Machine-learning estimates for real and hypothetical materials (not simulated directly).

## InAs3P4(110) slab (I-42m, no. 121), from the bulk band edges
ML-hybrid DFT (HSE06) results
ionization energy: 5.1 eV

## LiLa4Ag3S8 (R-3m, no. 166)
ML-r²SCAN+rVV10 results
hole mass: 1.1 m_e

## TiAuNi2 (Cmcm), (221) surface
an ML model of the study of adsorption in HSE06 (starting from r²SCAN's structures) results
adsorption energy of H by HSE06: -0.8 eV

## rhombohedral CdCl2(0001)/cubic BaF2(111) interface
ML-r²SCAN+rVV10 results
remark: this method failed a lab check
work of separation: 0.2 J/m²

## amorphous Mo52Au41W7
ML-DFT (r2SCAN) results
remark: a learned potential made the glass; the modulus is about 15% above a fully relaxed glass's
Young's modulus: 115 GPa

## Hg2CdTe2Se (Cmc21), interstitial H
an ML model of the study of a defect (r²SCAN+rVV10, against HSE06's band edges) results
remark: further charges may be stable
defect's formation energy in mid-gap, under the growth that favours it: 1.1 eV

## junction between β-(AlxGa1−x)2O3 (x = 0.25) and β-(AlxIn1−x)2O3 (x = 0.75), coherently strained to (010)-oriented β-Al0.25Ga1.75O3
an ML model of a dielectric-dependent hybrid+SOC results
remark: this method failed a lab check
electron barrier from the first layer into the second: 0.3 eV

## PbFCl-type LaSF
ML-hybrid DFT (HSE06) results
predicted band gap: 2.4 eV